Estimates, from a fitted model

Columns: ML-estimated band-gap energy [eV]; ML-estimated Debye θ [kelvin]
Ba2FeAlO5 (barium iron aluminum oxide) (No. 46) 2.59, 394
Cs2ZnS2 4.03, 163
Zn0.02Cd0.98Se (zinc cadmium selenide) 1.74, 184
Sn0.83In0.17S (tin indium sulfide) 1.27, 215
Tl4.7Cs0.3Hg2I4Br5 (No. 140) 2.51, 94.2
Zn0.95Hg0.05O (zinc mercury oxide) 2.80, 394
CdNa2Se4Sn 2.08, 175
Ba0.5Sr0.5Br2O4 (Ccce) 3.46, 220
Hf2Sm2O7 (hafnium samarium oxide) 4.97, 459
KSe2O6 3.84, 249
InAs0.92Sb0.08 0.33, 241
Ba2NdTa0.25Nb0.75O6 3.88, 364
NbGa3Se4 1.49, 209
AsO2F 4.76, 318
FePbBr2Cl3 2.08, 143
Tl2Sn2SbS7 1.88, 175
Cu3WO5Br2 2.10, 224
Co0.2Mn0.8Ta2O5.85N0.1 (No. 136) 2.81, 446
Mg0.11Ga1.89O3 (magnesium gallium oxide) 5.09, 560
Cl6Pb3.85Sn0.15Se 2.83, 149
FeCu2GeO4 1.96, 354
ZrN1.9P0.1Ga2S2 2.45, 381
AgBSe2O6 3.85, 275
Bi0.69La2.31AgGeS7 1.92, 262